Machine-learning estimates, not calculations

We ran ML-predicted HSE06 on P on Zr's site next to a vacancy of O in monoclinic ZrO2 (remark: shallow levels aren't counted) and found that its -1/-2 level relative to the VBM is 4.62 eV.